compound  symmetry  system  functional  result
ScMnO₃  Pnma, orthorhombic  at 300 kelvin  ML-r2SCAN+U  isotopically pure lattice thermal conductivity 4 W/(m K)
Sr₇Sb₅P  Pmma, orthorhombic  at 300 kelvin  ML-r2SCAN+rVV10  isotopically pure lattice thermal conductivity 1.1 W/(m K)
Ba₃SbN  P6₃/mmc, hexagonal  -  ML-r2SCAN meta-GGA  mean lattice thermal conductivity with one isotope of each element at 300 K by the Boltzmann equation in r2SCAN 1.4 W/(m K)
LiNi2O(PO4)  Cc  at 300 K  ML-r2SCAN+U  isotopically pure lattice thermal conductivity 4 W/(m K)
KNaTiF₆  P6₃/mmc, hexagonal  at 300 kelvin  ML-r2SCAN meta-GGA  isotopically pure lattice thermal conductivity 1.0 W/(m K)
Cu₃NbTeSe₃  R3m, rhombohedral  temperature: 300  ML-r2SCAN+rVV10  mean lattice thermal conductivity with one isotope of each element at 300 K by the Boltzmann equation in r2SCAN 5 W/(m K)
Ba5BeTa24O66  C2  at 300 K  ML-r2SCAN meta-GGA  isotopically pure lattice thermal conductivity 2.3 W/(m K)
Mg₂ZnBi₁₂O₂₁  P1̄, triclinic  at 300 kelvin  ML-r2SCAN meta-GGA  isotopically pure lattice thermal conductivity 1.2 W/(m K)
NiAlTeS  I2₁2₁2₁, orthorhombic  -  ML-r2SCAN meta-GGA  mean lattice thermal conductivity with one isotope of each element at 300 K by the Boltzmann equation in r2SCAN 2.3 W/(m K)
Y₃PtO₆  R3̄, rhombohedral  at 300 kelvin  ML-r2SCAN meta-GGA  isotopically pure lattice thermal conductivity 7 W/(m K)
SbTePt₂SBr₇  Cc, monoclinic  -  ML-r2SCAN+rVV10  mean lattice thermal conductivity with one isotope of each element at 300 K by the Boltzmann equation in r2SCAN 0.6 W/(m K)
Yb₃Dy₃N₂O₆  P1̄, triclinic  at 300 kelvin  ML-r2SCAN meta-GGA  isotopically pure lattice thermal conductivity 6 W/(m K)
TmZnPO  P4/nmm, tetragonal  -  ML-r2SCAN meta-GGA  mean lattice thermal conductivity with one isotope of each element at 300 K by the Boltzmann equation in r2SCAN 7 W/(m K)
AgSbP2S6  P-1  at 300 K  ML-r2SCAN meta-GGA  isotopically pure lattice thermal conductivity 0.8 W/(m K)
VO(OH)₂  C2/c, monoclinic  at 300 kelvin  ML-r2SCAN+U+rVV10  isotopically pure lattice thermal conductivity 19 W/(m K)
Ba₃InP₃  Cmce, orthorhombic  -  ML-r2SCAN meta-GGA  mean lattice thermal conductivity with one isotope of each element at 300 K by the Boltzmann equation in r2SCAN 1.2 W/(m K)
K₂LiAlF₆  Fm3̄m, cubic  at 300 kelvin  ML-r2SCAN meta-GGA  isotopically pure lattice thermal conductivity 3.0 W/(m K)
Mg₂TaN₃  Cmc2₁, orthorhombic  -  ML-r2SCAN meta-GGA  mean lattice thermal conductivity with one isotope of each element at 300 K by the Boltzmann equation in r2SCAN 35 W/(m K)
Ge₃Te₆Se₄S₈  P3, trigonal  at 300 kelvin  ML-r2SCAN+rVV10  isotopically pure lattice thermal conductivity 0.8 W/(m K)
Li₅NbO₄  P2/c, monoclinic  at 300 kelvin  ML-r2SCAN meta-GGA  isotopically pure lattice thermal conductivity 5 W/(m K)
PdSeCl2  P-1  -  ML-r2SCAN+rVV10  mean lattice thermal conductivity with one isotope of each element at 300 K by the Boltzmann equation in r2SCAN 3.1 W/(m K)
CaCdS₂  Pmc2₁, orthorhombic  at 300 kelvin  ML-r2SCAN+rVV10  isotopically pure lattice thermal conductivity 3 W/(m K)
LaYZr2O7  Imma  temperature: 300  ML-r2SCAN meta-GGA  mean lattice thermal conductivity with one isotope of each element at 300 K by the Boltzmann equation in r2SCAN 1.6 W/(m K)
Ba₄SnS₅  I4, tetragonal  at 300 kelvin  ML-r2SCAN+rVV10  isotopically pure lattice thermal conductivity 1.5 W/(m K)
Fr₂LiAlP₂  Ibam, orthorhombic  at 300 kelvin  ML-r2SCAN+rVV10  isotopically pure lattice thermal conductivity 2.5 W/(m K)
Te2SeO7  Pmn21  -  ML-r2SCAN+rVV10  mean lattice thermal conductivity with one isotope of each element at 300 K by the Boltzmann equation in r2SCAN 1.7 W/(m K)
Rb4U3Si4O17  C2/m  at 300 K  ML-r2SCAN meta-GGA  isotopically pure lattice thermal conductivity 1.6 W/(m K)
Hf4V2O13  C2/c  temperature: 300  ML-r2SCAN meta-GGA  mean lattice thermal conductivity with one isotope of each element at 300 K by the Boltzmann equation in r2SCAN 2.5 W/(m K)
Na₂OsO₅(O₂)  P2₁, monoclinic  at 300 kelvin  ML-r2SCAN meta-GGA  isotopically pure lattice thermal conductivity 0.8 W/(m K)
MnBr₂  R3̄m, rhombohedral  at 300 kelvin  ML-r2SCAN+U+rVV10  isotopically pure lattice thermal conductivity 3.0 W/(m K)
CoGaSnSe₄  I4̄, tetragonal  at 300 kelvin  ML-r2SCAN+rVV10  isotopically pure lattice thermal conductivity 4 W/(m K)
SeV₃O₈  P1, triclinic  at 300 kelvin  ML-r2SCAN+U  isotopically pure lattice thermal conductivity 3.0 W/(m K)